Calculated results with some random noise added

Task: estimate the approximate HSE06 result for Ti on Hf's site next to a vacancy of Hf in HfO2 in Pca21 (remark: Ti_Hf–v_Hf(-4) may not be converged; Ti_Hf–v_Hf(-5) may not be converged; Ti_Hf–v_Hf can rearrange into a lower defect).
Answer: (4-/5-) charge transition level above the VBM 4.69 eV